C₆H₄Cl₃KN₂O₃(010) in No. 11, from the bulk band edges
functional: ML-r2SCAN+rVV10
ionization energy: 5.81 eV

CaFeSi₂O₆(010) in No. 15
functional: ML-r2SCAN+U
surface energy: 0.97 J/m2

LuAu₂ScSe₄ in No. 14, Se antisite on the Au site (SeAu)
functional: ML-r2SCAN with HSE06 band edges
remark: further charges may be stable
transition level above valence band (0/-1): 0.72 eV

Ag(111) coating on rock salt-structured LiF(110)
functional: ML-r2SCAN+rVV10
remark: this method failed a lab check
work of separation: 0.47 J/m²

Sr3Cu2Si2 in C2/m, (100) surface
functional: ML-r²SCAN
surface energy: 0.60 J/m2

ZrCuGe₂ in No. 129
functional: ML-r²SCAN
energy of formation: -0.51 eV/atom

Al0.125Ga0.875As0.9375P0.0625/AlAs0.9375Sb0.0625 on In0.625Al0.375As(001)
functional: ML-HSE06 with spin–orbit coupling
remark: this method failed a lab check
hole barrier from the first layer into the second: 0.41 eV

TiAl₁₂Fe₃ in No. 123
functional: ML-r²SCAN
plasma frequency: 2.57 eV

CrCu₁₇O₁₇ in No. 2
functional: ML-r2SCAN+U
mean electron mass: 4.7 m_e

amorphous La42Hf31Si15In12 oxide
functional: ML-r2SCAN+rVV10
remark: a learned potential made the glass
formation energy: -3.44 eV/atom

Si₃PdPtN in No. 12
functional: ML-r²SCAN
bulk modulus: 167 GPa

gallium orthovanadate (GaVO₄) in No. 14, (011) face
functional: ML-r²SCAN
ionization energy: 8.41 eV